Estimated by a model fitted to DFT

| Crystal | Symmetry | Case | Method | Remark | Result |
|---|---|---|---|---|---|
| alpha-quartz SiO2 | P3221 | complex of Mg in place of one Si atom and a V_Si vacancy | estimated HSE06 | - | binding energy associated with Mg_Si(+1) + v_Si(0) → Mg_Si–v_Si(+1) 3.46 eV |
| hexagonal GaN | - | nearest-neighbor pair of an extra, interstitial N atom and Lu on the Ga site | estimated HSE06 | shallow levels aren't counted | thermodynamic charge transition level (0/-1) from the valence band 2.42 eV |
| monoclinic ZrO2 | P21/c | extra, interstitial C atom beside substitutional In on the Zr sublattice | ML-HSE06 | - | fixed-charge binding energy for In_Zr(-1) + C_i(0) → In_Zr–C_i(-1) 0.35 eV |
| quartz-type GeO2 | - | mobile interstitial W, q = +6 | ML-predicted r2SCAN | - | energy barrier for diffusion (excluding formation) 1.74 eV |